Machine-learning estimates, not calculations

We ran ML-predicted HSE06 on Ti on Al's site next to W on Al's site in wurtzite AlN in P63mc and found that its binding energy (positive if they attract) (Ti_Al(+1) + W_Al(+3) → Ti_Al–W_Al(+4)) is -1.66 eV.
When an oxygen vacancy defect neighboring an arsenic dopant on an oxygen site in polar orthorhombic HfO2 in Pca21 is calculated with ML-predicted HSE06, the binding energy (positive if they attract) (between neutral defects) is 2.58 eV.
We ran estimated HSE06 on a nitrogen dopant on an oxygen site neighboring a calcium dopant on a tin site in rutile O2Sn and found that its binding energy (positive if they attract) (Ca_Sn(-2) + N_O(0) → Ca_Sn–N_O(-2)) is -0.14 eV.
When an interstitial potassium atom neighboring a sulfur dopant on a nitrogen site in c-BN is calculated with surrogate HSE06, the binding energy (positive if they attract) (S_N(+1) + K_i(+1) + 2 e⁻ → S_N–K_i(0)) is -0.14 eV.
When a magnesium dopant on a gallium site neighboring a fluorine dopant on an arsenic site in zinc-blende AsGa is calculated with ML-HSE06, the binding energy (positive if they attract) (F_As(+2) + Mg_Ga(-1) → F_As–Mg_Ga(+1)) is 1.55 eV.
When an interstitial sodium atom neighboring a zinc dopant on an indium site in bixbyite In2O3 is calculated with ML-HSE06, the binding energy (positive if they attract) (between neutral defects) is 2.56 eV.
We ran estimated HSE06 on a substitutional tin impurity neighboring a substitutional selenium impurity in cubic diamond (C) and found that its binding energy (positive if they attract) (Se_C(+2) + Sn_C(0) → Se_C–Sn_C(+2)) is -1.62 eV.
We ran ML-predicted HSE06 on Na on Si's site next to interstitial O in β-Si3N4 in P63/m and found that its binding energy (positive if they attract) (between neutral defects) is 1.79 eV.
We ran ML-estimated HSE06 on a tin dopant on a calcium site neighboring a sodium dopant on a calcium site in cubic CaF2 and found that its binding energy (positive if they attract) (Na_Ca(0) + Sn_Ca(+2) → Na_Ca–Sn_Ca(+2)) is 0.35 eV.
When a zirconium vacancy defect neighboring a zinc dopant on a zirconium site in monoclinic O2Zr is calculated with estimated HSE06, the binding energy (positive if they attract) (Zn_Zr(0) + v_Zr(0) → Zn_Zr–v_Zr(0)) is 1.23 eV.
When an interstitial fluorine atom neighboring a nitrogen dopant on an oxygen site in anatase O2Ti in I41/amd is calculated with ML-predicted HSE06, the binding energy (positive if they attract) (N_O(+5) + F_i(-1) → N_O–F_i(+4)) is 0.88 eV.
We ran surrogate HSE06 on a silicon dopant on a phosphorus site neighboring a carbon dopant on a phosphorus site in zinc-blende GaP in F-43m and found that its binding energy (positive if they attract) (Fermi level at the conduction band's bottom) is -0.25 eV.
When a lithium dopant on a zirconium site neighboring a gallium dopant on a hafnium site in HfO4Zr in Pc (an ordered alloy) is calculated with ML-estimated HSE06, the binding energy (positive if they attract) (between neutral defects) is 1.14 eV.
When a zirconium dopant on a silicon site neighboring a zinc dopant on a silicon site in alpha-quartz O2Si is calculated with surrogate HSE06, the binding energy (positive if they attract) (Fermi level at the conduction band's bottom) is -0.24 eV.
When a zinc dopant on a gallium site neighboring an indium dopant on a gallium site in monoclinic Ga2O3 is calculated with ML-estimated HSE06, the binding energy (positive if they attract) (between neutral defects) is 0.03 eV.
We ran estimated HSE06 on a tin dopant on a tungsten site neighboring a niobium dopant on a tungsten site in 2H-S2W and found that its binding energy (positive if they attract) (Nb_W(-1) + Sn_W(-2) → Nb_W–Sn_W(-3)) is -1.07 eV.